According to ML-DFT (r2SCAN), Mn6Pt2C (#225) has a bulk modulus of elasticity of 136 GPa.

According to ML-DFT (r2SCAN), SrLa2GeN4 (#63) has a r2SCAN band gap before spin-orbit correction of 1.03 eV.

At the ML-DFT (r2SCAN) level, Sm3NiInS7 (#173) (at T = 300 K) shows a κL along c of 1.74 W/(m K).

At the ML-DFT (r2SCAN) level, UFe4Ni2SbAsW2 (#14) shows a D(EF) with spin-orbit interaction of 0.68 per eV per atom.

At the ML-DFT (r2SCAN) level, Sr2MoIrGa4 (#38) shows an interband ε2 at 0.75 eV of 36.1.

According to ML-r²SCAN+rVV10, the (100) surface of K2Te5 (P212121) has an estimated band gap at the surface of 0.63 eV.

At the ML-DFT (r2SCAN) level, Ca5In5Sn5As6Pt (#187) shows a B/G ratio of 1.98.

At the ML-DFT (r2SCAN) level, Ag4(SeO4)S (#198) shows an atomisation energy per atom of 3.37 eV atom⁻¹.